Estimated by a model fitted to DFT

We ran ML-predicted HSE06 on diffusion of interstitial Zn in C1 Si1 (F-43m, cubic) (3C, net charge 0) and found that its migration barrier is 1.58 eV.